* Rb3CeHo2S6 (C2/m), neutral Ho vacancy, Ho-rich: ML-r²SCAN+rVV10 formation energy 6.4 eV
* GeS (germanium monosulfide) (Cmcm), neutral germanium-site vacancy, under germanium-rich conditions: ML-r2SCAN formation energy 1.0 eV
* Ba9Sn3N2 (P-3m1), neutral nitrogen-site vacancy, under nitrogen-rich conditions: ML-r2SCAN formation energy 2.0 eV
* Al6WO12 (R-3), neutral tungsten-site vacancy, under tungsten-rich conditions: ML-r2SCAN formation energy 15.9 eV
* V2W7N10 (C2/m), neutral W vacancy, W-rich: ML-r2SCAN formation energy 1.4 eV
* SrZnO2 (strontium zinc oxide) (Pnma), neutral zinc-site vacancy, under zinc-rich conditions: ML-r2SCAN formation energy 5.2 eV
* Sn2Pb2SeO8 (P42/mnm), neutral O vacancy, O-rich: ML-r2SCAN formation energy 1.7 eV
* Tl2Se3 (thallium(III) selenide) (Cc), neutral thallium-site vacancy, under thallium-rich conditions: ML-r²SCAN+rVV10 formation energy 1.3 eV
* AuScTe3 (P1), neutral gold-site vacancy, under gold-rich conditions: ML-r2SCAN formation energy 0.8 eV
* BaSrMn2Fe2As4 (P-1), neutral Mn vacancy, Mn-rich: ML-r²SCAN+rVV10 formation energy 1.1 eV
* SrGeRuO5 (C2/c), neutral O vacancy, O-rich: ML-r2SCAN formation energy 3.3 eV
* V3Bi2 (P4/mbm), neutral V vacancy, V-rich: ML-r2SCAN formation energy 0.6 eV
* Fr6Sr2SnH14Os2 (Fm-3m), neutral Sr vacancy, Sr-rich: ML-r2SCAN formation energy 2.9 eV
* Ce3GeO (Cmcm), neutral germanium-site vacancy, under germanium-rich conditions: ML-r2SCAN formation energy 3.3 eV
* Mn3GaC (I4/mcm), neutral C vacancy, C-rich: ML-r2SCAN formation energy 0.9 eV
* Nb5In2B2Ru2 (P2), neutral ruthenium-site vacancy, under ruthenium-rich conditions: ML-r2SCAN formation energy 2.4 eV